Machine-learning estimates, not calculations

estimated hybrid DFT (HSE06) predicts that Cr at an interstitial site complexed with a Ga monovacancy in Ga1 N1 has a binding energy Eb ((V_Ga-Cr_i) (q = +1) from V_Ga (q = -1) + Cr_i (q = +2), energy cost of separating the pair) of 4.74 eV.
estimated hybrid DFT (HSE06) predicts that H at an interstitial site complexed with a Re atom occupying an Al lattice site in theta-Al2O3 has a binding energy Eb (neutral pair from neutral constituents, energy cost of separating the pair) of 2.55 eV.